Estimates for ideal, clean interfaces

Q: What does ML-predicted r2SCAN+rVV10 give for Ca(110) [Fm-3m]/In(110) [I4/mmm]?
A: The separation work is 1.8 J m⁻².

Task: estimate the ML-predicted r2SCAN+rVV10 result for MoB(001) [I4_1/amd]/ScPdSb(100) [F-43m] (remark: this method failed a lab check: work of separation).
Answer: separation work 2.18 J m⁻²

Task: estimate the ML-predicted r2SCAN+rVV10 result for BN(0001) [P6_3/mmc]/PbTe(100) [Fm-3m].
Answer: separation work 0.31 J m⁻²

Task: estimate the ML-predicted r2SCAN+rVV10 result for HfN(100) [Fm-3m]/CaS(100) [Fm-3m] (remark: this method failed a lab check: work of separation).
Answer: separation work 0.71 J m⁻²

Task: estimate the ML-predicted r2SCAN+rVV10 result for HfC(100) [Fm-3m]/Y4C5(010) [Pbam].
Answer: separation work 1.87 J m⁻²

Task: estimate the ML-predicted r2SCAN+rVV10 result for P4/nmm SrHCl(001) on Cmc21 SrBi2Ta2O9(100).
Answer: separation work 0.53 J m⁻²

Task: estimate the ML-predicted r2SCAN+rVV10 result for ScS(100) [Fm-3m]/BAs(110) [F-43m] (remark: this method failed a lab check: work of separation).
Answer: separation work 1.24 J m⁻²

Task: estimate the ML-predicted r2SCAN+rVV10 result for TiRe(100) [Pm-3m]/Ag3Sn(021) [Pmmn].
Answer: separation work 3.46 J m⁻²

Task: estimate the ML-predicted r2SCAN+rVV10 result for CuAu(110) [P4/mmm]/AsS2(100) [P2_1] (remark: this method failed a lab check: work of separation).
Answer: separation work 0.95 J m⁻²

Q: What does ML-predicted r2SCAN+rVV10 give for SrSe(100) [Fm-3m]/AlP(100) [F-43m]?
A: The separation work is 0.79 J m⁻².

Q: What does ML-predicted r2SCAN+rVV10 give for LaTaO4(001) [P2_1/c]/KErTe2(10-14) [R-3m]?
A: The separation work is 0.73 J m⁻².

Q: What does ML-predicted r2SCAN+rVV10 give for V3B4(001) [Immm]/NbAs(001) [I4_1md]?
A: The separation work is 4.46 J m⁻².

Q: What does ML-predicted r2SCAN+rVV10 give for Pnma CoB(001) on Pbcn W2C(010)?
A: The separation work is 5.2 J m⁻².

Q: What does ML-predicted r2SCAN+rVV10 give for MoN(10-11) [P6_3mc]/Ni2Ge(101) [Pnma]?
A: The separation work is 3.31 J m⁻².

Q: What does ML-predicted r2SCAN+rVV10 give for TaSi2(10-11) [P6_422]/Co(10-10) [P6_3/mmc]?
A: The separation work is 4.37 J m⁻².

Task: estimate the ML-predicted r2SCAN+rVV10 result for P-3m1 TiTe2(0001) on R-3m Ca2AsI(0001) (remark: this method failed a lab check: work of separation).
Answer: separation work 0.16 J m⁻²

Q: What does ML-predicted r2SCAN+rVV10 give for SrHCl(001) [P4/nmm]/InSb(100) [F-43m]?
A: The separation work is 0.2 J m⁻².

Task: estimate the ML-predicted r2SCAN+rVV10 result for PrMg2(100) [Fd-3m]/RuAl(110) [Pm-3m].
Answer: separation work 3.13 J m⁻²

Q: What does ML-predicted r2SCAN+rVV10 give for Re(0001) [P6_3/mmc]/TiSi2(010) [Fddd]?
A: The separation work is 4.79 J m⁻².

Q: What does ML-predicted r2SCAN+rVV10 give for AuSn(10-11) [P6_3/mmc]/K(111) [Im-3m]?
A: The separation work is 1.22 J m⁻².

Q: What does ML-predicted r2SCAN+rVV10 give for Sb(0001) [R-3m]/Ag(111) [Fm-3m]?
A: The separation work is 1.01 J m⁻².

Q: What does ML-predicted r2SCAN+rVV10 give for YH2(111) [Fm-3m]/CoF2(110) [P4_2/mnm] (remark: this method failed a lab check: work of separation)?
A: The separation work is 1.27 J m⁻².

Task: estimate the ML-predicted r2SCAN+rVV10 result for Pd3Sn(110) [Pm-3m]/Gd2BiO2(101) [I4/mmm].
Answer: separation work 1.9 J m⁻²

Q: What does ML-predicted r2SCAN+rVV10 give for NiAl(111) [Pm-3m]/Ti5Si4(100) [P4_12_12]?
A: The separation work is 4.01 J m⁻².

Task: estimate the ML-predicted r2SCAN+rVV10 result for Ti2GaN(0001) [P6_3/mmc]/Mo3Ge(100) [Pm-3n].
Answer: separation work 4.9 J m⁻²

Task: estimate the ML-predicted r2SCAN+rVV10 result for ScPt(111) [Pm-3m]/Co2FeAl(100) [Fm-3m].
Answer: separation work 3.51 J m⁻²

Q: What does ML-predicted r2SCAN+rVV10 give for Fe3C(010) [Pnma]/HfB2(11-20) [P6/mmm]?
A: The separation work is 4.08 J m⁻².

Q: What does ML-predicted r2SCAN+rVV10 give for LaPt2(111) [Fd-3m]/AlF3(0001) [R-3c] (remark: this method failed a lab check: work of separation)?
A: The separation work is 2.13 J m⁻².

Q: What does ML-predicted r2SCAN+rVV10 give for KNdS2(10-14) [R-3m]/Sr2In2O5(100) [Ima2]?
A: The separation work is 1.2 J m⁻².

Task: estimate the ML-predicted r2SCAN+rVV10 result for a film of CuPd(110) on Mo-ended MoB2(0001) (remark: this method has passed no lab check, and failed one on pairs that react).
Answer: ideal work of separation (W_sep) 4.28 J m⁻²

Q: What does ML-predicted r2SCAN+rVV10 give for Ti2Se(010) [Pnnm]/Os(0001) [P6_3/mmc]?
A: The separation work is 4.1 J m⁻².

Task: estimate the ML-predicted r2SCAN+rVV10 result for Cu(001) on B-ended Ta2B(001) (CuAl2 structure) (remark: this method has passed no lab check, and failed one on pairs that react).
Answer: ideal work of separation (W_sep) 3.86 J m⁻²